Estimated by a model fitted to DFT

- tetragonal Bi₂O₂Se (112) with a tetragonal RuO₂ (101) overlayer: surrogate r²SCAN+rVV10 (remark: this method failed a lab check: work of separation) interfacial work of separation 0.66 J/m2
- cubic Cu (111) with a tetragonal NbPd₃ (101) overlayer: surrogate r²SCAN+rVV10 interfacial work of separation 3.6 J/m2
- orthorhombic Ba₃P₄ (010) with a cubic Pt (111) overlayer: surrogate r²SCAN+rVV10 (remark: this method failed a lab check: work of separation) interfacial work of separation 2.03 J/m2
- orthorhombic CaH₂ (100) with a cubic SrF₂ (111) overlayer: surrogate r²SCAN+rVV10 interfacial work of separation 0.66 J/m2
- Fm-3m ScB12(100) on I4/mmm TiAl3(001): surrogate r²SCAN+rVV10 interfacial work of separation 4.26 J/m2
- tetragonal Pd₄S (100) with an orthorhombic Ni₂Si (001) overlayer: surrogate r²SCAN+rVV10 interfacial work of separation 4.22 J/m2
- orthorhombic CaNb₂O₄ (010) with a tetragonal WSi₂ (110) overlayer: surrogate r²SCAN+rVV10 (remark: this method failed a lab check: work of separation) interfacial work of separation 1.36 J/m2
- Be (0001) on Ta-terminated Ta₂B (001): surrogate r²SCAN+rVV10 (remark: this method has passed no lab check, and failed one on pairs that react) interfacial work of separation 4.14 J/m2
- cubic Rb₂S (110) with a tetragonal Cu₂HgGeS₄ (110) overlayer: surrogate r²SCAN+rVV10 interfacial work of separation 0.81 J/m2
- Mg (0001) on NiSi₂ (110): surrogate r²SCAN+rVV10 (remark: this method has passed no lab check, and failed one on pairs that react) interfacial work of separation 1.79 J/m2
- cubic PdCu₃ (110) with a cubic Ba₃SnO (110) overlayer: surrogate r²SCAN+rVV10 interfacial work of separation 1.55 J/m2
- Pnma Sr2Sn(100) on Pnma NaMgF3(010): surrogate r²SCAN+rVV10 interfacial work of separation 0.71 J/m2
- rhombohedral MoS₂ (0001) with a hexagonal SrPd₅ (101̄0) overlayer: surrogate r²SCAN+rVV10 (remark: this method failed a lab check: work of separation) interfacial work of separation 1.23 J/m2
- CuZn (110) on NaTaO₃ (120): surrogate r²SCAN+rVV10 (remark: this method failed a lab check: a work of adhesion's change between two substrates) interfacial work of separation 0.55 J/m2
- tetragonal Ba₂PbO₄ (112) with a trigonal TiSe₂ (0001) overlayer: surrogate r²SCAN+rVV10 (remark: this method failed a lab check: work of separation) interfacial work of separation 0.37 J/m2
- cubic TiCoSb (100) with a cubic GaAs (110) overlayer: surrogate r²SCAN+rVV10 interfacial work of separation 1.45 J/m2
- P4/mmm TiAlN2(001) [rock salt (100)] on Fd-3m ZrW2(111): surrogate r²SCAN+rVV10 interfacial work of separation 3.51 J/m2
- monoclinic TiO (201) with a cubic YSe (100) overlayer: surrogate r²SCAN+rVV10 interfacial work of separation 1.81 J/m2
- monoclinic Zn₃Mo₂O₉ (001) with a hexagonal CdS (101̄0) overlayer: surrogate r²SCAN+rVV10 interfacial work of separation 0.67 J/m2
- rhombohedral NiS (112̄0) with a hexagonal Hf₅Si₃ (0001) overlayer: surrogate r²SCAN+rVV10 interfacial work of separation 3.56 J/m2
- cubic RbMnF₃ (100) with a cubic CuI (100) overlayer: surrogate r²SCAN+rVV10 interfacial work of separation 0.42 J/m2
- orthorhombic FeAl₆ (001) with a cubic Na (110) overlayer: surrogate r²SCAN+rVV10 interfacial work of separation 1.24 J/m2
- Fm-3m TiC(100) on P42/mnm NiF2(110): surrogate r²SCAN+rVV10 (remark: this method failed a lab check: work of separation) interfacial work of separation 1.18 J/m2
- trigonal SrMg₂N₂ (0001) with an orthorhombic Nb₂C (201) overlayer: surrogate r²SCAN+rVV10 (remark: this method failed a lab check: work of separation) interfacial work of separation 2.6 J/m2